Neural-network predictions for known or invented materials

ML-r²SCAN+rVV10 run on Ge4 S3 Se1 [P-1], for T = 300 K finished: median speed of heat-carrying phonons = 1.91 km s⁻¹